Approximate values: calculated results with some random noise added.

With exchange and correlation described by approximate HSE06, the E$_{bind}$ (E$_{F}$ at midgap, energy released on pairing) for a C-for-O substitution adjacent to a Lu-for-Hf substitution (CO–LuHf) in monoclinic hafnia (P2$_{1}$/c) is about 0.98 eV.
The short answer is that the approximate r²SCAN E$_{bind}$ ((H$_{\mathrm{i}}$–H$_{\mathrm{i}}$)$^{2+}$ formed from H$_{\mathrm{i}}^{1+}$ + H$_{\mathrm{i}}^{1+}$, energy released on pairing) for interstitial H adjacent to interstitial H (H$_{\mathrm{i}}$–H$_{\mathrm{i}}$) in tetragonal STO (remark: sensitive to the host's soft mode; the perfect host can distort, which the reference lacks) is -0.63 eV.
Within approximate HSE06, the E$_{bind}$ ((As$_{\mathrm{Si}}$–B$_{\mathrm{Si}}$)$^{1+}$ formed from As$_{\mathrm{Si}}^{1+}$ + B$_{\mathrm{Si}}^{0}$, energy released on pairing) for an As-for-Si substitution adjacent to a B-for-Si substitution (AsSi–BSi) in low quartz (silica) comes to 0.0 eV.
If approximate HSE06 is used for a Cl-for-Se substitution adjacent to a Zn vacancy (ClSe–VZn) in zinc selenide (remark: the host may rearrange around Cl_Se–v_Zn(+1)), the resulting E$_{bind}$ ((Cl$_{\mathrm{Se}}$–V$_{\mathrm{Zn}}$)$^{1+}$ formed from Cl$_{\mathrm{Se}}^{1+}$ + V$_{\mathrm{Zn}}^{0}$, energy released on pairing) is 1.20 eV.
Applied to Mg on Ga's site next to a vacancy of O in β-Ga2O3 (C2/m), approximate r²SCAN gives the E$_{bind}$ ((Mg$_{\mathrm{Ga}}$–V$_{\mathrm{O}}$)$^{1-}$ formed from Mg$_{\mathrm{Ga}}^{1-}$ + V$_{\mathrm{O}}^{0}$, energy released on pairing) as 0.4 eV.
The predicted E$_{bind}$ (E$_{F}$ at the CBM, energy released on pairing) for Sn on Si's site next to interstitial H in diamond cubic Si (Fd-3m), using approximate HSE06, is 0.21 eV.
When a N-for-O substitution adjacent to an O vacancy (NO–VO) in baddeleyite (zirconium dioxide) is treated with approximate HSE06, the E$_{bind}$ ((N$_{\mathrm{O}}$–V$_{\mathrm{O}}$)$^{4+}$ formed from N$_{\mathrm{O}}^{2+}$ + V$_{\mathrm{O}}^{2+}$, energy released on pairing) is about -0.64 eV.
Turning to Sn on Hf's site next to interstitial N in monoclinic HfO2 (P21/c) (remark: N_i can rearrange into a lower defect), the approximate r²SCAN E$_{bind}$ ((Sn$_{\mathrm{Hf}}$–N$_{\mathrm{i}}$)$^{1+}$ formed from Sn$_{\mathrm{Hf}}^{0}$ + N$_{\mathrm{i}}^{1+}$, energy released on pairing) amounts to -0.23 eV.
The approximate HSE06 data give the E$_{bind}$ ((C$_{\mathrm{O}}$–Zr$_{\mathrm{Al}}$)$^{0}$ formed from C$_{\mathrm{O}}^{1-}$ + Zr$_{\mathrm{Al}}^{1+}$, energy released on pairing) for a C-for-O substitution adjacent to a Zr-for-Al substitution (CO–ZrAl) in alpha-aluminum oxide as about 1.3 eV.
The table lists the approximate HSE06 E$_{bind}$ ((F$_{\mathrm{O}}$–V$_{\mathrm{Al}}$)$^{2-}$ formed from F$_{\mathrm{O}}^{1+}$ + V$_{\mathrm{Al}}^{3-}$, energy released on pairing) for a F-for-O substitution adjacent to an Al vacancy (FO–VAl) in θ-aluminum oxide (remark: v_Al(-3) may not be converged) as about 2.68 eV.
The approximate HSE06 number for the E$_{bind}$ (E$_{F}$ at the CBM, energy released on pairing) of an Al-for-B substitution adjacent to an O-for-N substitution (AlB–ON) in h-boron nitride (P6$_{3}$/mmc) (remark: some electrons of Al_B(-2) may be the host's own) is 2.91 eV.
For reference, the approximate r²SCAN E$_{bind}$ ((C$_{\mathrm{Ga}}$–Mn$_{\mathrm{Ga}}$)$^{2+}$ formed from C$_{\mathrm{Ga}}^{1+}$ + Mn$_{\mathrm{Ga}}^{1+}$, energy released on pairing) for a C-for-Ga substitution adjacent to a Mn-for-Ga substitution (CGa–MnGa) in gallium nitride is 0.14 eV.
Going by approximate r²SCAN, the E$_{bind}$ ((O$_{\mathrm{i}}$–O$_{\mathrm{i}}$)$^{2+}$ formed from O$_{\mathrm{i}}^{1+}$ + O$_{\mathrm{i}}^{1+}$, energy released on pairing) for interstitial O next to interstitial O in cubic Y2O3 (Ia-3) should be about -0.05 eV.
The E$_{bind}$ (E$_{F}$ at the VBM, energy released on pairing) for a Cu-for-Ga substitution adjacent to an As vacancy (CuGa–VAs) in gallium arsenide (remark: v_As can rearrange into a lower defect), according to approximate HSE06, is 2.10 eV.
Checked the approximate HSE06 E$_{bind}$ ((Ti$_{\mathrm{Ga}}$–Zr$_{\mathrm{Ga}}$)$^{2+}$ formed from Ti$_{\mathrm{Ga}}^{1+}$ + Zr$_{\mathrm{Ga}}^{1+}$, energy released on pairing) for a Ti-for-Ga substitution adjacent to a Zr-for-Ga substitution (TiGa–ZrGa) in beta-gallium(III) oxide and got about -0.7 eV.
In the approximate HSE06 description of a Ca-for-Zr substitution adjacent to a La-for-Zr substitution (CaZr–LaZr) in m-zirconium dioxide (remark: the host may rearrange around Ca_Zr–La_Zr(+2); the host may rearrange around Ca_Zr(0); the host may rearrange around La_Zr(+2)), the E$_{bind}$ ((Ca$_{\mathrm{Zr}}$–La$_{\mathrm{Zr}}$)$^{2+}$ formed from Ca$_{\mathrm{Zr}}^{0}$ + La$_{\mathrm{Zr}}^{2+}$, energy released on pairing) is 0.89 eV.
According to approximate HSE06, the E$_{bind}$ (E$_{F}$ at midgap, energy released on pairing) for As on N's site next to As on N's site in wurtzite GaN (P63mc) equals about -0.3 eV.
Estimated E$_{bind}$ ((Ga$_{\mathrm{Si}}$–Ge$_{\mathrm{Si}}$)$^{1-}$ formed from Ga$_{\mathrm{Si}}^{1-}$ + Ge$_{\mathrm{Si}}^{0}$, energy released on pairing) for a Ga-for-Si substitution adjacent to a Ge-for-Si substitution (GaSi–GeSi) in low quartz (silica) (approximate HSE06): 0.03 eV.
